These calculated values have been blurred a little, so none is exact.

Note that the approximate r²SCAN with HSE06 band edges electron barrier for Si(110) with a TiSi overlayer, with segregated H (remark: this method failed its lab check) is 0.44 eV.
If approximate r²SCAN+rVV10 with HSE06 band edges is used for a Pm3̄m YZn(100) contact on P4̄m2 HgCdTe₂(100) [zincblende (110)] (remark: this method failed a lab check: a barrier's change between two metals on one substrate), the resulting electron barrier is about -0.59 eV.
The electron barrier obtained with approximate r²SCAN+rVV10 with HSE06 band edges for a La(111) coating on LiF(001) is 4.6 eV.
Applied to InP(001) with a HfSi overlayer (remark: this method failed a lab check: a barrier's change between two contacts on one III–V crystal; this method failed a lab check: a barrier's change between two nitrides or other such compounds on Si or Ge), approximate r²SCAN with HSE06 band edges gives the electron barrier as 0.11 eV.
Our approximate r²SCAN with HSE06 band edges estimate of the electron barrier for VSi2 on Si(110), with segregated Sr (remark: this method failed its lab check) is 0.24 eV.
In the case of a Fm3̄m Pd(111) contact on I4₁/a NbO₂(101) (remark: this method failed a lab check: a barrier's change between two metals on one substrate), the electron barrier from approximate r²SCAN+rVV10 with HSE06 band edges is about 0.57 eV.
Q: What is the approximate r²SCAN+rVV10 with HSE06 band edges electron barrier for a Fm3̄m PaAs(100) contact on P4̄m2 InGaP₂(001) [zincblende (100)] (remark: this method failed a lab check: a barrier's change between two metals on one substrate)? A: 0.6 eV.
For HfH2 on 6H-SiC(0001) (remark: this method failed its lab check), the electron barrier at the approximate r²SCAN with HSE06 band edges level of theory is 1.62 eV.
According to approximate r²SCAN with HSE06 band edges, the electron barrier for c-BN(110) with a ZrIr₂ overlayer (remark: this method failed its lab check) equals 2.7 eV.
Density functional theory with approximate r²SCAN with HSE06 band edges puts the electron barrier for 6H-SiC(0001̄) with a Ta₃Sn overlayer (remark: this method failed its lab check) at about 1.4 eV.
Q: What is the approximate r²SCAN with HSE06 band edges electron barrier for BeTe(110) with a Hf₃Si₂ overlayer (remark: this method failed a lab check: a barrier's change between two contacts on one III–V crystal; this method failed a lab check: a barrier's change between two nitrides or other such compounds on Si or Ge)? A: about 1.45 eV.
Note that the approximate r²SCAN+rVV10 with HSE06 band edges electron barrier for a Pm3̄m CoGa(110) contact on I4₁/amd CaCrO₄(100) (remark: this method failed a lab check: a barrier's change between two metals on one substrate) is 0.2 eV.
Note that the approximate r²SCAN with HSE06 band edges electron barrier for AlSb(001) with an YNi₃ overlayer (remark: this method failed its lab check) is 0.20 eV.
For reference, the approximate r²SCAN+rVV10 with HSE06 band edges electron barrier for Pm-3m NdHg(100) on I-42d CdSiAs2(101) (remark: this method failed a lab check: a barrier's change between two metals on one substrate; 4f levels left out) is about 0.5 eV.
In the approximate r²SCAN with HSE06 band edges description of 4H-SiC(0001) with an IrGa overlayer (remark: this method failed its lab check), the electron barrier is 1.3 eV.
The electron barrier for a Pmmn Cu₃Al(001) contact on R3̄m Bi₂Te₂S(0001) (remark: this method failed a lab check: a barrier's change between two metals on one substrate), according to approximate r²SCAN+rVV10 with HSE06 band edges, is -0.69 eV.
The electron barrier that approximate r²SCAN+rVV10 with HSE06 band edges assigns to a Fd3̄m Pd₁₃Te₃(100) contact on Fm3̄m ScN(100) (remark: this method failed a lab check: a barrier's change between two metals on one substrate) is about 0.20 eV.
For the electron barrier for a V(110) coating on Ca-ended CaZrO₃(010), the approximate r²SCAN+rVV10 with HSE06 band edges value is about 1.14 eV.
